Estimated by a model fitted to DFT

* β-Co(100)/orthorhombic PtSi(100): ML-predicted r2SCAN+rVV10 interface separation energy 3.59 J/m^2